Rough figures, taken from calculations and perturbed at random

approximate HSE06 gives the 1NN complex of interstitial Ni with the Sn_Si substitutional defect in silicon (remark: Sn_Si–Ni_i(0) is lower with its parts further apart) an energy of the +1/0 transition above the valence band top of 0.13 eV.
approximate HSE06 gives Si replacing a Sc atom beside a Si atom occupying a Sc site in cubic Sc2O3 a location of ε(+3/+2) above the valence band edge of 0.72 eV.